Machine-learned estimates follow: all values approximate what the named method would give, and none is a calculation or measurement. Some random noise has been added.

Using ML-predicted HSE06, we find that the pair binding energy (energy of the isolated neutral defects minus that of the neutral pair) for the N_O substitutional defect next to C substituting for O in cuprite Cu2O is about -0.48 eV.
Using ML-predicted r2SCAN, we find that the relaxed work of separation for Ag(001) deposited over a sheet density of 3.6e14 F atoms per cm² on MgF2(100) (rutile structure) (remark: not checked against measurements) is 0.6 J/m².
With the ML-predicted r2SCAN+rVV10 functional, the relaxed interfacial work of separation for the Ce(001)-on-Zr-ended ZrB2(0001) (aluminium diboride structure) interface carrying B at a dose of 7.7e14 cm^-2 (remark: this method has passed no lab check, and failed one on pairs that react) works out to about 3.5 J/m2.
The entry for a vacant site bordered by two B and two Zn in substitutional positions in Si records the ML-predicted HSE06 total complex binding energy (summed formation energies of the neutral constituents minus that of the neutral cluster) as about 4.74 eV.
In ML-predicted HSE06, the defect-defect binding energy associated with germanium containing a single Cr interstitial and substitutional Ni on the Ge site as nearest neighbours (remark: all defects neutral) is 1.8 eV.
The table lists the ML-predicted HSE06 defect-pair binding energy for rhombohedral LaAlO3 containing the Si-on-La substitution and substitutional Ru on the Al site as nearest neighbours (remark: all defects neutral) as about 1.0 eV.
Note on Ti-ended Ti5Si3(0001) (Mn5Si3 structure) coated with Co(0001), with a sheet density of 1.3e15 O atoms per cm² at the boundary (remark: not checked against measurements): relaxed separation energy per unit area with ML-predicted r2SCAN is about 1.7 J/m2.
The ML-predicted r2SCAN result for the segregation energy per dopant atom of TaSi2 on Ge(110) with interstitial Au at the interface (remark: an idealized interface) is -2.2 eV.
Next is an interface between Sc5Si3 and Ge(001) containing a single Bi atom replacing Ge (remark: an idealized interface), where ML-predicted r2SCAN puts the best-site segregation energy at -1.6 eV.
